{"compound": "Tl4OF2", "space_group": "P4_12_12, no. 92", "method": "ML-r²SCAN", "electronic permittivity by r2SCAN": 6.08}
{"compound": "BaTlF5", "space_group": "C2/c, no. 15", "method": "ML-HSE06", "electronic permittivity": 2.43}
{"compound": "Gd2Mo4O15", "space_group": "Pca2_1, no. 29", "method": "ML-r²SCAN", "electronic permittivity": 3.33}
{"compound": "AuInGeS4", "space_group": "I-4, no. 82", "method": "ML-r²SCAN", "electronic permittivity": 6.75}
{"compound": "aluminum arsenate", "space_group": "C2/m, no. 12", "method": "ML-HSE06, on the structure from r²SCAN+U", "electronic permittivity in HSE06": 3.12}
{"compound": "CoHfF6", "space_group": "R-3m, no. 166", "method": "ML-r²SCAN+U and HSE06", "electronic permittivity": 2.04}
{"compound": "BiInTa2O8", "space_group": "P-1, no. 2", "method": "ML-r²SCAN", "electronic permittivity": 5.11}
{"compound": "C17H10ClF4N3", "space_group": "C2/c, no. 15", "method": "ML-HSE06", "electronic permittivity": 2.86}
{"compound": "ZnRh2SiS6", "space_group": "Cm", "method": "ML-r²SCAN and r²SCAN+rVV10", "electronic permittivity": 9.9}
{"compound": "Na3LiAl4Sn4P8", "space_group": "P1, no. 1", "method": "ML-HSE06", "electronic permittivity": 8.7}
{"compound": "Rb6Li2B2S11", "space_group": "I4_1/a, no. 88", "method": "ML-HSE06", "electronic permittivity": 3.40}
{"compound": "SrAg2V4O12", "space_group": "P4/nbm, no. 125", "method": "ML-r²SCAN", "electronic permittivity": 4.27}
{"compound": "FeC6H2O4N2·2H2O", "space_group": "P-1, no. 2", "method": "ML-r²SCAN+rVV10 and HSE06", "electronic permittivity": 3.36}
{"compound": "Sr3TiO5", "space_group": "P4/ncc, no. 130", "method": "ML-r²SCAN", "electronic permittivity by r2SCAN": 3.53}
{"compound": "TlGe3SbTe5", "space_group": "R3m, no. 160", "method": "ML-r²SCAN and r²SCAN+rVV10", "electronic permittivity": 31.7}
{"compound": "Ca4MgGa10C10", "space_group": "C2/m, no. 12", "method": "ML-r²SCAN", "electronic permittivity by r2SCAN": 8.8}
{"compound": "Na3B3Te5O7", "space_group": "P21", "method": "ML-r²SCAN", "electronic permittivity by r2SCAN": 5.33}
{"compound": "Ba3Zn2TeO5", "space_group": "I4", "method": "ML-r²SCAN", "electronic permittivity by r2SCAN": 5.02}
{"compound": "Po2TeO6", "space_group": "Pca21", "method": "ML-HSE06", "electronic permittivity": 5.45}
{"compound": "NiScO3", "space_group": "P-1, no. 2", "method": "ML-HSE06", "electronic permittivity": 6.10}
{"compound": "Mg6Cd5Te4Se7", "space_group": "Cmcm, no. 63", "method": "ML-r²SCAN and r²SCAN+rVV10", "electronic permittivity": 5.57}
{"compound": "YPF6", "space_group": "R-3, no. 148", "method": "ML-r²SCAN", "electronic permittivity by r2SCAN": 2.17}
{"compound": "Rh3CuSnS7", "space_group": "P6_3, no. 173", "method": "ML-HSE06", "electronic permittivity": 11.2}
{"compound": "Ge8Te7Se", "space_group": "R3m", "method": "ML-r²SCAN and r²SCAN+rVV10", "electronic permittivity": 31.7}